None of the values below was calculated or measured; each is a machine-learned estimate of what the named method would yield. Some random noise has been added.

Evaluating the neutral-pair binding energy for the Nb adatom with a single Al adatom as its nearest neighbour in monolayer WS2 with ML-HSE06 gives 0.6 eV.
For the Sn(100)/Nb-ended 211 MAX-type Nb2AlC(0001) junction incorporating an amount of Si equivalent to 0.50 ML (remark: this method has passed no lab check, and failed one on pairs that react), we find the ML-r2SCAN+rVV10 work of separation after relaxation to be about 1.9 J/m².
If you need the binding energy (energy released when two neutral defects form a neutral pair) for Fe at a site normally held by Hf and an interstitial F atom in adjacent positions in the HfZrO4 (Pc) lattice, ML-HSE06 gives about 1.6 eV.
For the work of separation for Au(111) on C49-type TiSi2(111) with 1.4e15 S atoms per square centimetre trapped beneath the film (remark: not checked against measurements), the ML-r2SCAN value is 0.5 J/m2.
ML-HSE06 binding energy of the added interstitial for one N atom in an interstitial position trapped by a monovacancy with four Sb substituted in its first shell in silicon (remark: all defects neutral): 0.94 eV.
What does ML-r2SCAN give for the best-site segregation energy (interface minus semiconductor interior) of substitutional N on the Si site located at the Si(001)/Ni3Ge boundary (remark: an idealized interface)? -2.5 eV.
Using ML-HSE06, we find that the defect-defect binding energy for the centre in orthorhombic Si2N2O resulting from the capture of one O atom in an interstitial position by a single Si vacancy (remark: all defects neutral) is 4.9 eV.
What does ML-HSE06 give for the interstitial trapping energy of a single Cl interstitial attached to the dopant-decorated vacancy CV in silicon (remark: all defects neutral)? about 4.36 eV.
ML-HSE06 interstitial trapping energy (energy before capture minus energy after, neutral charge states throughout) for the defect in silicon made by adding the Ta_i defect to the Be3V complex: 2.64 eV.
When one Nb atom in an interstitial position captured by the B vacancy in BAs (F-43m) is treated with ML-HSE06, the binding energy (drop in energy from two distant neutral defects to one neutral pair) is about 3.7 eV.
